Formula  Symmetry  System  Functional  Remark  Transition level above valence band (0/-1) [eV]
Ag3InHfO5  C2/m, #12  vacant Ag site (Va(Ag))  ML-r2SCAN with HSE06 band edges  further charges may be stable  0.2